Estimates for ideal, clean interfaces

Formula, Method, Remark, Interface separation energy [J m-2]
P2_13 RhSi(110) with a P6_3/mmc NiSb(10-11) overlayer, ML-r²SCAN+rVV10, -, 2.3
Pm-3n Nb3Au(100) with a Pm-3m TbMg(100) overlayer, ML-r²SCAN+rVV10, -, 3.4
Pnma Ru2Si(010) on Fd-3m YPt2(100), ML-r²SCAN+rVV10, -, 3.4
Fd-3m ScNi2(111) on I4/mcm Ta2Si(112), ML-r²SCAN+rVV10, -, 5
P6/mmm ZrB2(0001) with a Fd-3m YIr2(111) overlayer, ML-r²SCAN+rVV10, -, 5.5
Fd-3m ZrMo2(111) with a P-31c Ti3O(0001) overlayer, ML-r²SCAN+rVV10, -, 5.7
Fd-3m YNi2(100) with an I4/mcm Mo5Ge3(100) overlayer, ML-r²SCAN+rVV10, -, 2.9
P6_3/mmc YCuO2(10-10) with a P-42_1c Pd4S(110) overlayer, ML-r²SCAN+rVV10, this method failed a lab check: work of separation, 1.5